Machine-learning estimates, not calculations

TiNiSn(110) with a HfS3(001) overlayer; ML-predicted r2SCAN+rVV10; work of separation 1.5 J/m²
Pd3P2S8(0001) with a Sr2PdO3(001) overlayer; ML-predicted r2SCAN+rVV10; work of separation 0.3 J/m²
MoB(001) with a NbRh3(110) overlayer; ML-predicted r2SCAN+rVV10; work of separation 4.8 J/m²
SnO2(101) with a Bi4Se3(0001) overlayer; ML-predicted r2SCAN+rVV10 (remark: this method failed a lab check: work of separation); work of separation 0.6 J/m²
Cu3TaSe4(110) with a La2Hf2O7(110) overlayer; ML-predicted r2SCAN+rVV10; work of separation 0.7 J/m²
PdCoO2(01−11) with an AgMg(110) overlayer; ML-predicted r2SCAN+rVV10 (remark: this method has passed no lab check, and failed one on pairs that react); work of separation 2.6 J/m²
RhTe(10-10) with a NbRu(111) overlayer; ML-predicted r2SCAN+rVV10; work of separation 2.8 J/m²
Ag2ZnSiS4(010) with a SrAgP(0001) overlayer; ML-predicted r2SCAN+rVV10; work of separation 0.8 J/m²
Ca(001) on Ti-ended TiB2(0001) (aluminium diboride structure); ML-predicted r2SCAN+rVV10 (remark: this method has passed no lab check, and failed one on pairs that react); work of separation 2.1 J/m²
P4/nmm LaSF(001) on P-4m2 AlInAs2(001) [zincblende (100)]; ML-predicted r2SCAN+rVV10; work of separation 1 J/m²
Cr2AlC(0001) with a bcc W(111) overlayer; ML-predicted r2SCAN+rVV10; work of separation 5 J/m²
Fm-3m Au(111) on Fm-3m RbF(100); ML-predicted r2SCAN+rVV10 (remark: this method failed a lab check: work of separation); work of separation 0.4 J/m²
P63/mmc Nb2GaC(0001) on P-3m1 BaMg2Sb2(0001); ML-predicted r2SCAN+rVV10 (remark: this method failed a lab check: work of separation); work of separation 2.2 J/m²
monoclinic HfO2(10-1) with a BaTe2(112) overlayer; ML-predicted r2SCAN+rVV10; work of separation 1 J/m²
SrNiF6(10-10) with a Co2B(101) overlayer; ML-predicted r2SCAN+rVV10 (remark: this method failed a lab check: work of separation); work of separation 1.6 J/m²
P4/nmm LaOBr(001) on R-3c InF3(11-20); ML-predicted r2SCAN+rVV10; work of separation 0.8 J/m²
I4/mmm MoSi2(101) on P63/mmc La(0001); ML-predicted r2SCAN+rVV10; work of separation 3.2 J/m²
Er2O2Se(01-11) with a K2Se(110) overlayer; ML-predicted r2SCAN+rVV10; work of separation 0.4 J/m²
Y(0001) on ZrSiO4(100) (zircon structure); ML-predicted r2SCAN+rVV10 (remark: this method failed a lab check: a work of adhesion's change between two substrates); work of separation 1.9 J/m²
ThSe2(100) with a NbRu(101) overlayer; ML-predicted r2SCAN+rVV10 (remark: this method failed a lab check: work of separation); work of separation 1.8 J/m²
Nb2O5(110) with a Ca(001) overlayer; ML-predicted r2SCAN+rVV10 (remark: this method failed a lab check: a work of adhesion's change between two substrates); work of separation 2.3 J/m²
Pt2Si(101) with an AlB2(0001) overlayer; ML-predicted r2SCAN+rVV10; work of separation 3.4 J/m²
N-terminated Ta2N(−12−11) with a Ru(0001) overlayer; ML-predicted r2SCAN+rVV10 (remark: this method has passed no lab check, and failed one on pairs that react); work of separation 4.5 J/m²
P6/mmm NbB2(10-11) on P63/mmc MoTe2(0001); ML-predicted r2SCAN+rVV10 (remark: this method failed a lab check: work of separation); work of separation 0.6 J/m²
P-6m2 WN(0001) on Fm-3m Ag(100); ML-predicted r2SCAN+rVV10; work of separation 3.3 J/m²
Pm-3m ScPd3(111) on Pm-3m LaMg(110); ML-predicted r2SCAN+rVV10; work of separation 2.8 J/m²
ThO2(110) with a Co2AlSi2(01-11) overlayer; ML-predicted r2SCAN+rVV10 (remark: this method failed a lab check: work of separation); work of separation 1.2 J/m²
WSi2(001) with a Ni(111) overlayer; ML-predicted r2SCAN+rVV10 (remark: this method has passed no lab check, and failed one on pairs that react); work of separation 4.6 J/m²
Ag2F(10-10) with a TiO(20-1) overlayer; ML-predicted r2SCAN+rVV10; work of separation 2.5 J/m²
CaTiO3(001) with a SrMnO3(110) overlayer; ML-predicted r2SCAN+rVV10; work of separation 2.7 J/m²
graphite-structured C(0001) with a Ga(010) overlayer; ML-predicted r2SCAN+rVV10 (remark: this method failed its lab check); work of separation 0.3 J/m²
LaB6(111) with a MoN(11-20) overlayer; ML-predicted r2SCAN+rVV10; work of separation 2.7 J/m²